# Approximate values from a learned model for materials that may not exist

We ran ML-r²SCAN with HSE06 band edges on V<sub>Sr</sub> in orthorhombic MgSiSr (space group Pnma) (remark: further charges may be stable) and found that its (-/0) defect level above the top of the valence band is 0.00 eV.
We ran ML-r²SCAN+rVV10 with HSE06 band edges on C<sub>Bi</sub> in rhombohedral Bi<sub>2</sub>Se<sub>3</sub> (space group R-3m) (remark: further charges may be stable) and found that its (-/0) defect level above the top of the valence band is 0.17 eV.
When Zn<sub>Rh</sub> in tetragonal AgRhS<sub>4</sub>Zn<sub>2</sub> (space group I-42m) is calculated with ML-HSE06 (remark: further charges may be stable), the (-/0) defect level above the top of the valence band is 0.33 eV.
We ran ML-r²SCAN+rVV10 with HSE06 band edges on Mg<sub>B</sub> in monoclinic As<sub>2</sub>BK<sub>3</sub> (space group C2/c) (remark: further charges may be stable) and found that its (-/0) defect level above the top of the valence band is 1.12 eV.
We ran ML-DD-RSH-CAM on N on O's site in Ba2ZnGe2O7 (space group P-421m) (remark: further charges may be stable) and found that its (-/0) defect level above the top of the valence band is 3.90 eV.
We ran ML-r²SCAN with HSE06 band edges on N<sub>O</sub> in orthorhombic ordered Ba<sub>0.25</sub>Sr<sub>0.75</sub>O (space group Cmmm) (remark: further charges may be stable) and found that its (-/0) defect level above the top of the valence band is 2.39 eV.
When V<sub>W</sub> in tetragonal Ba<sub>2</sub>FeO<sub>6</sub>W (space group I4/mmm) is calculated with ML-HSE06 (remark: further charges may be stable), the (-/0) defect level above the top of the valence band is 0.74 eV.
When Ge<sub>V</sub> in monoclinic F<sub>2</sub>LiO<sub>2</sub>V (space group P2<sub>1</sub>) is calculated with ML-HSE06 (remark: further charges may be stable), the (-/0) defect level above the top of the valence band is 2.60 eV.
When Ti vacancy in Ba12TiO8(O2)6 (space group P-4) is calculated with ML-r²SCAN with HSE06 band edges (remark: further charges may be stable), the (-/0) defect level above the top of the valence band is 1.41 eV.
We ran ML-r²SCAN with HSE06 band edges on Be<sub>i</sub> in tetragonal BBeInS<sub>4</sub> (space group I-4) (remark: further charges may be stable) and found that its (-/0) defect level above the top of the valence band is 3.01 eV.
We ran ML-HSE06 on Lu<sub>i</sub> in monoclinic LuO<sub>4</sub>Ta (space group P2/c) (remark: further charges may be stable) and found that its (-/0) defect level above the top of the valence band is 5.19 eV.
When Hf on Nb's site in LuNbO4 (space group I41/a) is calculated with ML-r²SCAN with HSE06 band edges (remark: further charges may be stable), the (-/0) defect level above the top of the valence band is 0.98 eV.
When S vacancy in InSbS4 (space group I-4) is calculated with ML-r²SCAN+rVV10 with HSE06 band edges (remark: further charges may be stable), the (-/0) defect level above the top of the valence band is 2.18 eV.
When N on Te's site in Cu3VTe4 (space group P-43m) is calculated with ML-r²SCAN+rVV10 with HSE06 band edges (remark: further charges may be stable), the (-/0) defect level above the top of the valence band is 0.08 eV.
When Sb<sub>Te</sub> in rhombohedral AsSiTe<sub>3</sub> (space group R-3) is calculated with ML-HSE06 (remark: further charges may be stable), the (-/0) defect level above the top of the valence band is 0.03 eV.
When O<sub>F</sub> in monoclinic Al<sub>4</sub>BaF<sub>5</sub>O<sub>18</sub>Se<sub>6</sub>Y (space group C2/c) is calculated with ML-HSE06 (remark: further charges may be stable), the (-/0) defect level above the top of the valence band is 1.67 eV.
When Sn<sub>In</sub> in tetragonal Ba<sub>4</sub>In<sub>2</sub>Se<sub>5</sub>Te<sub>2</sub> (space group P4/mbm) is calculated with ML-HSE06 (remark: further charges may be stable), the (-/0) defect level above the top of the valence band is 1.70 eV.
When V<sub>Cu</sub> in orthorhombic ClCuHgSe (space group Pmma) is calculated with ML-r²SCAN+rVV10 with HSE06 band edges (remark: further charges may be stable), the (-/0) defect level above the top of the valence band is 0.18 eV.
When Al<sub>Sn</sub> in triclinic O<sub>2</sub>Se<sub>2</sub>SnZr (space group P-1) is calculated with ML-PBE0 (remark: further charges may be stable), the (-/0) defect level above the top of the valence band is 0.26 eV.
We ran ML-HSE06 on Ge<sub>Sb</sub> in cubic Cu<sub>3</sub>Sb<sub>4</sub>Y<sub>3</sub> (space group I-43d) (remark: further charges may be stable) and found that its (-/0) defect level above the top of the valence band is 0.01 eV.
When Cl<sub>S</sub> in orthorhombic BLi<sub>3</sub>S<sub>3</sub> (space group Pnma) is calculated with ML-r²SCAN with HSE06 band edges (remark: further charges may be stable), the (-/0) defect level above the top of the valence band is 3.26 eV.
We ran ML-r²SCAN with HSE06 band edges on Al<sub>Ge</sub> in orthorhombic Ge<sub>3</sub>Ru<sub>2</sub> (space group Pbcn) (remark: further charges may be stable) and found that its (-/0) defect level above the top of the valence band is 0.00 eV.
We ran ML-r²SCAN+rVV10 with HSE06 band edges on S on O's site in TaOI2 (space group C2/m) (remark: further charges may be stable) and found that its (-/0) defect level above the top of the valence band is 1.66 eV.
We ran ML-r²SCAN+rVV10 with HSE06 band edges on Se<sub>Br</sub> in trigonal Bi<sub>2</sub>Br<sub>9</sub>Cs<sub>3</sub> (remark: further charges may be stable) and found that its (-/0) defect level above the top of the valence band is 1.04 eV.
We ran ML-r²SCAN with HSE06 band edges on Mg<sub>i</sub> in tetragonal Ca<sub>3</sub>Mg<sub>5</sub>O<sub>20</sub>Pt<sub>5</sub>Sr<sub>2</sub> (space group I4/mmm) (remark: further charges may be stable) and found that its (-/0) defect level above the top of the valence band is 2.30 eV.
We ran ML-r²SCAN with HSE06 band edges on Li<sub>Ca</sub> in tetragonal CaMoO<sub>4</sub> (space group I4<sub>1</sub>/a) (remark: further charges may be stable) and found that its (-/0) defect level above the top of the valence band is 0.97 eV.
We ran ML-HSE06 on Li<sub>Cd</sub> in tetragonal CdNaSb (space group P-42<sub>1</sub>c) (remark: further charges may be stable) and found that its (-/0) defect level above the top of the valence band is 0.02 eV.
When Co<sub>Cd</sub> in tetragonal Cd<sub>2</sub>GeP<sub>4</sub>Si (space group I-4) is calculated with ML-r²SCAN with HSE06 band edges (remark: further charges may be stable), the (-/0) defect level above the top of the valence band is 1.34 eV.
When interstitial H in Ba3SrZn2W2O12 (space group R3m) is calculated with ML-HSE06 (remark: further charges may be stable), the (-/0) defect level above the top of the valence band is 4.18 eV.
When N<sub>O</sub> in monoclinic O<sub>5</sub>PdSe<sub>2</sub> (space group C2/c) is calculated with ML-HSE06 (remark: further charges may be stable), the (-/0) defect level above the top of the valence band is 1.48 eV.
When Sn<sub>Bi</sub> in monoclinic B<sub>3</sub>BiO<sub>6</sub> (space group P2<sub>1</sub>/c) is calculated with ML-HSE06 (remark: further charges may be stable), the (-/0) defect level above the top of the valence band is 2.16 eV.
We ran ML-HSE06 on Ga<sub>In</sub> in tetragonal ordered In<sub>0.5</sub>Al<sub>0.5</sub>P (space group P-4m2) (remark: further charges may be stable) and found that its (-/0) defect level above the top of the valence band is 2.47 eV.